I4/mmm Pt2Si(101) on P42/nmc ZrO2(001) / ML-r²SCAN+rVV10 with HSE06 band edges (remark: this method failed a lab check) / electron barrier: 1.4 eV
CrGaCu3NiO7 [P1] / ML-r²SCAN+U / estimated band gap: 0.8 eV
crystalline W3HfC4 on amorphous HfSiO4 with 4.5 O/nm² between them / ML-r²SCAN (remark: a learned potential made the glass) / unrelaxed work of separation: 1.8 J/m²
NaBiSiO5 [C2/c], (010)-oriented surface, from the bulk band edges / ML-r²SCAN / ionization potential: 7.3 eV
amorphous S58Te22Sb20 / ML-r²SCAN+D3 (remark: a learned potential made the glass) / formation energy: -0.1 eV/atom
ordered CsYTe1.5Se0.5 [P3m1] / ML-r²SCAN / electronic permittivity by r2SCAN: 5.7
AgNbS3 [P31] / ML-r²SCAN+rVV10 (remark: without LO-TO splitting) / highest zone-center phonon: 430 cm-1
BaSn0.25Ti0.75O3/LaGa0.25Sc0.75O3 on PbHfO3(001) / an ML model of a dielectric-dependent hybrid + SOC (remark: this method failed a lab check) / hole barrier from the first layer into the second: 0.1 eV
monolayer arsenene on Mo(111) / ML-r²SCAN+rVV10 with HSE06 band edges (remark: this method failed a lab check) / electron barrier: 1.1 eV
CaFeMnO6 [P312] / ML-r²SCAN+U and HSE06 / static dielectric constant: 20
NaSr7O12 [Im-3] / ML-HSE / estimated band gap: 0.0 eV
amorphous La61Mg27Si12 oxide / an ML model of a learned potential / density: 5.2 g/cm³
tellurium in copper at 400 K / ML-r²SCAN / free energy of segregation to grain boundaries: -1.0 eV
Sr2Ca(BO3)2 [C2/m] / ML-r²SCAN+rVV10 / shear modulus: 45 GPa
Ru3Os on amorphous ZrO2 / ML-r²SCAN (remark: a learned potential made the glass) / unrelaxed work of separation: 2.2 J/m²
TiTaN2 [Pnma], (010)-oriented surface / ML-r²SCAN / work function: 3.3 eV